# Values estimated by a neural network for known or invented materials (not simulated directly)

| Formula | Space group | Theory | Result |
|---|---|---|---|
| MgTa2GeSe3S | Cm | ML-r2SCAN+rVV10 | hole effective mass m_p* 0.81 m_e |
| Gd3B2H9S11 | P63/m | ML-r2SCAN+rVV10 | hole effective mass m_p* 2.60 m_e |
| Ga3Y3Li2Na10I24 | Pbcn | ML-r2SCAN+rVV10 | hole effective mass m_p* 2.64 m_e |
| Zn8Te7S | F-43m | ML-r2SCAN meta-GGA | hole effective mass m_p* 0.51 m_e |
| SnAu2BaSe4 | I222 | ML-r2SCAN+rVV10 | hole effective mass m_p* 0.47 m_e |
| Mn3ZnCd2Te3O18 | P-1 | ML-r2SCAN+U | hole effective mass m_p* 7.1 m_e |
| YBiTe3 | P21/m | ML-r2SCAN meta-GGA | hole effective mass m_p* 0.78 m_e |
| Ti3La2Ag2O10 | I4/mmm | ML-r2SCAN meta-GGA | hole effective mass m_p* 3.4 m_e |
| InRb5CsBr3Cl4 | C2/c | ML-r2SCAN+rVV10 | hole effective mass m_p* 7.5 m_e |
| La2ZrSe5 | Pnma | ML-r2SCAN+rVV10 | hole effective mass m_p* 0.55 m_e |
| V13KO33 | C2/m | ML-r2SCAN meta-GGA | hole effective mass m_p* 5.9 m_e |
| Os2ThP2 | P3221 | ML-r2SCAN+rVV10 | hole effective mass m_p* 1.29 m_e |
| Sn2SrRb2S4 | I-4 | ML-r2SCAN+rVV10 | hole effective mass m_p* 1.06 m_e |
| TaRb3Se2S2 | Fmm2 | ML-r2SCAN+rVV10 | hole effective mass m_p* 1.55 m_e |
| Y2MgGeO6 | P21/c | ML-r2SCAN meta-GGA | hole effective mass m_p* 3.16 m_e |
| URb2O2Se2 | P-1 | ML-r2SCAN+rVV10 | hole effective mass m_p* 3.9 m_e |
| Al2BaTe2Se2 | Cccm | ML-r2SCAN meta-GGA | hole effective mass m_p* 0.82 m_e |
| C10H4Ir4S4 | I4/m | ML-r2SCAN+rVV10 | hole effective mass m_p* 1.28 m_e |
| PdRaO3 | Pnma | ML-r2SCAN+rVV10, without spin-orbit coupling, averaged at 300 K, over all directions | average hole effective mass 3.7 m_e |
| Gd2O2ClBr | P4mm | ML-r2SCAN+rVV10 | hole effective mass m_p* 1.90 m_e |
| O10H16Br2N2V | P-1 | ML-r2SCAN+rVV10 | hole effective mass m_p* 21.5 m_e |
| Zn2Li2Si2O7 | Ama2 | ML-r2SCAN meta-GGA | hole effective mass m_p* 4.4 m_e |
| Rb3KNp2Se6 | C2/m | ML-r2SCAN+rVV10 | hole effective mass m_p* 7.8 m_e |
| CaSbWO6 | P42nm | ML-r2SCAN+U | hole effective mass m_p* 7.7 m_e |